La2PtMn3 [No. 191]; ML-r²SCAN; bulk modulus: 62 GPa
KGaBr4 [No. 19]; ML-r2SCAN+rVV10; bulk modulus: 12.1 GPa
La2NiN2 [No. 111]; ML-r²SCAN; bulk modulus: 121 GPa
TiCu3 [R-3m]; ML-r²SCAN; bulk modulus: 152 GPa
ordered Mg0.5Cd0.5Te [No. 115]; ML-r²SCAN; bulk modulus: 38.7 GPa
V4AuGaC2 [P-6m2]; ML-r²SCAN; bulk modulus: 196 GPa
FeTi(BO3)2 [No. 163]; ML-r2SCAN+U; bulk modulus: 169 GPa
AsInSe2 [No. 194]; ML-r2SCAN+rVV10; bulk modulus: 41.4 GPa
Mg11SnAs8 [No. 164]; ML-r²SCAN; bulk modulus: 55 GPa
Ba9Ti14GaRh14 [No. 129]; ML-r²SCAN; bulk modulus: 36.9 GPa
La3Mn7Rh4 [No. 12]; ML-GGA-PBEsol; bulk modulus: 112 GPa
LaMgZn4C9 [No. 139]; ML-r2SCAN+rVV10; bulk modulus: 114 GPa
Er3NbN3 [No. 129]; ML-r²SCAN; bulk modulus: 173 GPa
Y2PaCo6Si6 [No. 127]; ML-r²SCAN; bulk modulus: 161 GPa
ordered Cs0.5Rb0.5AlTe2 [No. 15]; ML-r2SCAN+rVV10; bulk modulus: 18.0 GPa
Zr4Ru7Si2Al2 [No. 2]; ML-GGA-PBEsol; bulk modulus: 209 GPa